Estimated by a model fitted to DFT

When a LaZn₅(101̄0)/CaCd₂P₂(101̄1) junction is calculated with ML-estimated r2SCAN+rVV10 (remark: this method failed a lab check: work of separation), the work of separation W_sep is 1.38 J/m2.